All results below come from a machine-learned surrogate that estimates what the named method would give; none is a calculation or measurement. Some random noise has been added.

For reference, the ML-HSE06 E_bind for neutral pair from neutral constituents (isolated defects minus complex) for the Mg_{Ga}–O_{Sb} pair in gallium antimonide-I is 2.1 eV.
As for the Pt (001)/RuO2 (110) (rutile structure) interface after the addition of 8.2e14 atoms/cm² of Zr (remark: this method has passed no lab check, and failed one on pairs that react), the work of separation after relaxation with ML-r2SCAN+rVV10 comes out at 3.12 J/m².
The short answer is that the ML-HSE06 E_bind (neutral defects, positive = bound) for a nitrogen–nitrogen defect pair (NO–NO) in rock salt magnesium monoxide is -0.2 eV.
With ML-HSE06, the binding energy for neutral pair from neutral constituents (energy released on pairing) for Al on Si's site next to Ru on Zr's site in ZrSiO4 (I41/amd) is 1.6 eV.
For the segregation energy (negative when the best interface site is more stable than a site inside the semiconductor) for W at an interstitial site located at the Si (110)/Ti3Pd5 boundary (remark: an idealized interface), the ML-r2SCAN value is -1.64 eV.
Modelling substitutional Be at the interface of Nb on Si (110) (remark: an idealized interface) with ML-r2SCAN, one finds that the segregation energy (dopant energy at the best interface site minus that inside the semiconductor) is about -2.2 eV.
Result for the Sn (100)/ZrN (001) (rock salt structure) junction incorporating 7.6e14 N atoms per square centimetre (remark: not checked against measurements), ML-r2SCAN level, work of separation: about 1.5 J/m².
Note on Sn (100) on V-terminated V2AlC (0001) (211 MAX structure) with 11.3 S atoms per square nanometre trapped beneath the film (remark: this method has passed no lab check, and failed one on pairs that react): relaxed separation work with ML-r2SCAN+rVV10 is 0.55 J/m².
The ML-r2SCAN+rVV10 prediction for the relaxed work of adhesion of the Cd (0001)/B-terminated ZrB2 (0001) (aluminium diboride structure) stack with an amount of N equivalent to 0.31 ML between the layers (remark: this method has passed no lab check, and failed one on pairs that react) is 1.2 J/m².
For amorphous Ta0.6Si0.4O2.3 on Si (001) with Pt at an interstitial site at the interface (remark: an idealized interface; a learned potential made the glass), the ML-r2SCAN bulk-to-interface transfer energy (dopant energy at the best interface site minus that in the semiconductor) is about -1.1 eV.
